ML-r2SCAN+rVV10 with HSE06 band edges gives NaBr(100) on a Pb₃O₄(100) substrate a VBO (NaBr − Pb₃O₄) of -0.6 eV.
ML-r2SCAN+rVV10 with HSE06 band edges predicts that CsBr(110) on a BaAgSb(10-10) substrate has a VBO (CsBr − BaAgSb) of -4.0 eV.
ML-r2SCAN+rVV10 with HSE06 band edges gives NaMgAs(001) on a SrMg₂Sb₂(0001) substrate a VBO (NaMgAs − SrMg₂Sb₂) of -0.7 eV.
ML-r2SCAN+rVV10 with HSE06 band edges predicts that RbI(100) on an InSe(0001) [P-6m2] substrate has a VBO (RbI − InSe) of -0.4 eV.
ML-r2SCAN+rVV10 with HSE06 band edges gives P-4m2 AlInP2(100) [zincblende (110)] on Fm-3m MgO(100) a VBO (AlInP₂ − MgO) of 2.3 eV.
ML-r2SCAN+rVV10 with HSE06 band edges gives Pnma YCuS2(100) on R-3m Ba2NF(10-14) a VBO (YCuS₂ − Ba₂NF) of -1.0 eV.
ML-r2SCAN+rVV10 with HSE06 band edges predicts that SnNb₂O₆(100) on a cubic ZnS(110) substrate has a VBO (SnNb₂O₆ − ZnS) of 0.4 eV.
ML-r2SCAN+rVV10 with HSE06 band edges gives Cu₂SiSe₃(010) on a TeO₂(100) substrate a VBO (Cu₂SiSe₃ − TeO₂) of 2.1 eV.
ML-r2SCAN+rVV10 with HSE06 band edges gives MgBr₂(0001) on a Ba₃V₂O₈(0001) substrate, coincidence cell 2 a VBO (MgBr₂ − Ba₃V₂O₈) of -2.4 eV.
ML-r2SCAN+rVV10 with HSE06 band edges gives Cs₂S₃(010) on an InF₃(10-14) substrate a VBO (Cs₂S₃ − InF₃) of 5.3 eV.
ML-r2SCAN+rVV10 with HSE06 band edges gives hexagonal MoTe₂(0001) on a MgWO₄(110) substrate a VBO (MoTe₂ − MgWO₄) of 3.5 eV.
ML-r2SCAN+rVV10 with HSE06 band edges gives Ar(100) on a SnO₂(100) substrate a VBO (Ar − SnO₂) of -1.9 eV.